ML-r2SCAN+rVV10 gives a Ru (0001)/TaSi₂ (101̄1) stack (remark: this method failed a lab check) a work of separation (WoS) of 4.55 J m-2.